Machine-learning estimates for possibly hypothetical materials.

Q: What does ML-r2SCAN+rVV10 give for (OF$_{2}$)(PF$_{5}$)(F$_{2}$) (space group P1)?
A: The hole effective mass m$_{h}$* is 29.3 m_0.

Task: estimate the ML-r2SCAN+rVV10 with HSE06 band edges result for P63cm YInO3(10-10) on F-43m ZnTe(100).
Answer: barrier height for holes going from YInO$_{3}$ to ZnTe -2.57 eV

Task: estimate the ML-DFT (r2SCAN) result for Sc$_{5}$MgRh$_{4}$ (space group Fm-3m).
Answer: bulk modulus K 116 GPa

Task: estimate the ML-DFT (r2SCAN) result for Cs$_{8}$Hf$_{3}$ZrAs$_{8}$ (space group Ibam).
Answer: optical permittivity ε$_{opt}$ 6.08

Q: What does ML-DFT (r2SCAN) give for Be3Al2Si6O18 (space group P6/mcc)?
A: The effective mass of electrons is 0.55 m_0.

Q: What does ML-r2SCAN+U give for Na$_{2}$V$_{3}$O$_{5}$ (space group P-1)?
A: The shear elastic modulus is 84 GPa.

Q: What does ML-DFT (r2SCAN) give for La2GdSc3Mo3O18 (space group P4/mmm)?
A: The predicted band gap E$_{g}$ is 2.20 eV.

Task: estimate the ML-r2SCAN+rVV10 with HSE06 band edges result for hexagonal TiB$_{2}$(10-12)/SiO$_{2}$(110) (I-42d) (remark: this method failed a lab check).
Answer: n-type Schottky barrier 2.93 eV

Task: estimate the ML-DFT (r2SCAN) result for NaBaAgSiTe$_{4}$ (space group I-4).
Answer: bulk modulus K 27.7 GPa

Task: estimate the ML-DFT (r2SCAN) result for Sn$_{16}$TeS$_{31}$ (space group R3m).
Answer: predicted band gap E$_{g}$ 1.08 eV

Task: estimate the ML-r2SCAN+rVV10 result for SrPd$_{2}$Al$_{2}$ (space group P4/nmm).
Answer: formation enthalpy -0.77 eV atom⁻¹

Task: estimate the ML-DFT (r2SCAN) result for a-Al$_{0.55}$Mg$_{0.28}$Ga$_{0.17}$O$_{x}$N$_{y}$ (N/(N+O) = 0.23) (remark: a learned potential made the glass).
Answer: static dielectric constant ε$_{0}$ 9.7